Predictions of a model fitted to DFT for possibly hypothetical materials (not calculations).

[ML-r2SCAN+U] CuBe₄O₄F(013) surface in #38: surface formation energy = 1.22 J/m2
[ML-r2SCAN meta-GGA] NdGdN₂(001) surface in #141: surface formation energy = 0.94 J/m2
[ML-r2SCAN meta-GGA] Zr₂VFe₃(011̄8) surface in #166: surface formation energy = 2.37 J/m2
[ML-r2SCAN+rVV10] Zn₂SnP₂Te(116) surface in #119: surface formation energy = 0.77 J/m2